Machine-learning estimates for real and hypothetical materials

Compound; Space group; Theory; Result
LaMn2FeIr2Au3; Pnma; ML-r2SCAN; absorptive part of the interband relative permittivity at 0.75 eV 42.6
BaZnPtTe3; P2/m; ML-r2SCAN; elastic stiffness constant C12 26 GPa